Estimated by a model fitted to DFT

| formula | theory | remark | result |
|---|---|---|---|
| I4/mmm Ba2ZnN2(110) on P-3m1 Mg3Nb6O11(01-12) | ML-r2SCAN+rVV10 | - | ideal work of separation (W_sep) 2 J/m^2 |
| monoclinic TiO(201)/trigonal SrZn2As2(10-11) | ML-r2SCAN+rVV10 | this method failed a lab check: work of separation | ideal work of separation (W_sep) 1.7 J/m^2 |
| WO3(010)–Y(0001) interface | ML-r2SCAN+rVV10 | this method failed a lab check: a work of adhesion's change between two substrates | separation work 3.8 J/m^2 |
| cubic YZn(100)/monoclinic TaAs2(20-1) | ML-r2SCAN+rVV10 | - | ideal work of separation (W_sep) 3.3 J/m^2 |
| cubic FeNi3(110)/tetragonal CuGaSe2(101) | ML-r2SCAN+rVV10 | this method failed a lab check: work of separation | ideal work of separation (W_sep) 2.1 J/m^2 |
| cubic PrMg(110)/cubic KHgF3(110) | ML-r2SCAN+rVV10 | this method failed a lab check: work of separation | ideal work of separation (W_sep) 4 J/m^2 |
| cubic ZnS(110)/trigonal CaMg2N2(0001) | ML-r2SCAN+rVV10 | - | ideal work of separation (W_sep) 0.8 J/m^2 |
| orthorhombic MoP2(111)/cubic HfIr3(100) | ML-r2SCAN+rVV10 | - | ideal work of separation (W_sep) 4.4 J/m^2 |
| hexagonal Tb(0001)/hexagonal Ti5Si3(0001) | ML-r2SCAN+rVV10 | - | ideal work of separation (W_sep) 2.9 J/m^2 |
| I41md TaAs(103) on P63/mmc BaAgP(11-20) | ML-r2SCAN+rVV10 | this method failed a lab check: work of separation | ideal work of separation (W_sep) 1.3 J/m^2 |
| cubic PtIn2(111)/rhombohedral AgInO2(01-12) | ML-r2SCAN+rVV10 | this method failed a lab check: work of separation | ideal work of separation (W_sep) 1 J/m^2 |
| cubic PrCd(100)/tetragonal CuAl2(211) | ML-r2SCAN+rVV10 | - | ideal work of separation (W_sep) 2.4 J/m^2 |
| cubic Pt(100)/orthorhombic SiSe2(100) | ML-r2SCAN+rVV10 | this method failed a lab check: work of separation | ideal work of separation (W_sep) 1.9 J/m^2 |
| P63/m Nb3S4(10-10) on P63/mmc Re(10-10) | ML-r2SCAN+rVV10 | - | ideal work of separation (W_sep) 2.3 J/m^2 |
| cubic Po(100)/cubic SrMg(110) | ML-r2SCAN+rVV10 | - | ideal work of separation (W_sep) 1.5 J/m^2 |
| W(111) (Im-3m)/cubic BP(110) | ML-r2SCAN+rVV10 | this method failed a lab check: work of separation | ideal work of separation (W_sep) 3.1 J/m^2 |